# Values estimated by a neural network (not simulated directly)

Q: What does ML-r2SCAN meta-GGA give for Hf5Al2C3(01-12) [R-3m]?
A: The surface formation energy is 2.05 J m⁻².

Q: What does ML-r²SCAN+rVV10 with HSE06 band edges give for Bi(0001) bonded to ZnAl2O4(001)?
A: The electron Schottky barrier is 2.68 eV.

Task: estimate the ML-DD-r²SCANH result for Be4Al6O12Se [I-43m].
Answer: predicted band gap 8.20 eV

Q: What does ML-r2SCAN meta-GGA give for CeMo6S8 [R-3]?
A: The predicted band gap is 0.00 eV.

Q: What does ML-r²SCAN+rVV10 give for amorphous 47.1Al2O3·30.9SiO2·22.1MgO (remark: a learned potential made the glass)?
A: The modulus of elasticity is 126 GPa.

Task: estimate the ML-r2SCAN meta-GGA result for the Ga2AsSb(110)/Rh2P interface.
Answer: interface energy 0.68 J m⁻²

Task: estimate the ML model of the study of adsorption in HSE06 (starting from r²SCAN's structures) result for SrPt5Au7(1 1 0) [Imm2].
Answer: CO adsorption energy (HSE06) -1.82 eV

Task: estimate the ML-r²SCAN+rVV10 result for TiBi2(1 1 0) [Pnnm].
Answer: E_vac − EF 4.40 eV

Task: estimate the ML model of the study of adsorption in HSE06+D4 (starting from r²SCAN+rVV10's structures) result for MoNiSb(0 0 1) [Pnma].
Answer: HSE06-D4 adsorption energy of CO -2.02 eV

Q: What does ML-r2SCAN meta-GGA give for MgRh on Cd2SeTe(110)?
A: The interface energy is 0.09 J m⁻².

Task: estimate the ML-r²SCAN+rVV10 result for Li2Hf3Te7 [R3].
Answer: bulk modulus B 30.5 GPa

Task: estimate the ML-r2SCAN meta-GGA result for a dilute Si impurity in Zr (zirconium) [P6_3/mmc].
Answer: solution enthalpy referenced to the pure solute element -0.98 eV

Q: What does ML-r²SCAN+rVV10 give for amorphous As41Ga12In12Se35 (remark: a learned potential made the glass)?
A: The density is 5.05 g cm⁻³.

Task: estimate the ML-r2SCAN meta-GGA result for CaCu2As2 [I4/mmm].
Answer: bulk modulus B 81 GPa

Q: What does ML-PBEsol + spin-orbit coupling give for Mn3ZnTe12 [R-3m]?
A: The intrinsic resistivity at 300 K is 117 μΩ cm.

Q: What does ML-r2SCAN meta-GGA give for rhodium in platinum at 800 K?
A: The Gibbs energy of GB segregation is 0.07 eV.

Q: What does ML-r²SCAN on a learned potential's paths give for Cd migration by the vacancy mechanism in Cd4HfO6 [R-3c] (charge: 2, path: the easiest)?
A: The migration energy ΔEm is 0.85 eV.

Q: What does ML-r2SCAN meta-GGA give for Li2CdCl4 [Fd-3m]?
A: The low-frequency dielectric constant is 8.8.

Task: estimate the ML-r2SCAN meta-GGA result for LaTa on amorphous HfO2 (remark: a learned potential made the glass).
Answer: work of adhesion Wad for rigid separation 2.83 J m⁻²

Q: What does ML-r²SCAN+rVV10 give for Rb2Te2S(1 1 1) [Pnma]?
A: The surface formation energy is 0.29 J m⁻².

Q: What does ML-r²SCAN+rVV10 with HSE06 band edges give for P-4m2 AlInAs2(112) [zincblende (110)] on F-43m InP(110)?
A: The valence band lineup (AlInAs2 measured from InP) is 0.29 eV.

Task: estimate the ML-r²SCAN+rVV10 with HSE06 band edges result for Re(0001) bonded to Li2SiO3(100).
Answer: electron Schottky barrier 3.11 eV

Task: estimate the ML-HSE06 + spin-orbit coupling result for the GaAs–Zn0.4375Hg0.5625S heterointerface (substrate: GaAs(110)) (remark: this method failed a lab check).
Answer: valence band lineup (GaAs measured from Hg0.5625Zn0.4375S) 0.91 eV

Q: What does ML-r²SCAN+rVV10 give for bilayer Nb2O5 (remark: this method failed a lab check)?
A: The reversible work of separation per unit interface area is 0.435 J m⁻².

Task: estimate the ML-r²SCAN+rVV10 with HSE06 band edges result for R-3m NaLuS2(10-14) on P-4m2 Ga2AsP(112) [zincblende (110)], fit 4.
Answer: valence band lineup (NaLuS2 measured from Ga2AsP) -1.52 eV

Q: What does ML-rev-vdW-DF2 give for K2Mg3F8 [C2/m]?
A: The heat of formation is -3.42 eV atom⁻¹.

Q: What does ML-r2SCAN meta-GGA give for CoCu2Mg [Imm2]?
A: The intraband plasma frequency is 5.16 eV.

Task: estimate the ML-HSE06 + spin-orbit coupling result for the Hg0.25Cd0.5625Mg0.1875Te–CdTe heterointerface (substrate: In0.75Al0.25Sb(110)) (remark: this method failed a lab check).
Answer: conduction band lineup (CdTe measured from Hg0.25Cd0.5625Mg0.1875Te) 0.19 eV

Q: What does ML-HSE06 hybrid DFT give for CaZr2Fe2Ge3Se12 [P-1]?
A: The predicted band gap is 1.29 eV.

Q: What does ML-r²SCAN+rVV10 give for monolayer ZrSe3 on Nb2CS2?
A: The work of adhesion W_adh for rigid separation is 0.33 J m⁻².

Task: estimate the ML-r2SCAN meta-GGA result for the (112) surface of ZnAgF4 [I4/mcm].
Answer: ionisation energy 7.97 eV

Task: estimate the ML-HSE06 + spin-orbit coupling result for Si0.75Ge0.125Sn0.125/Si0.46875Ge0.53125 on Si0.5Ge0.5(001) (remark: this method failed a lab check).
Answer: conduction band lineup (Si0.46875Ge0.53125 measured from Si0.75Ge0.125Sn0.125) 0.14 eV